Machine-learning estimates, not calculations

With surrogate r2SCAN meta-GGA, we obtain for Ru(i) migration in hafnium oxide HfO2 (Pca2_1, #29) (polar orthorhombic, charge state +1) a migration barrier of 2.55 eV.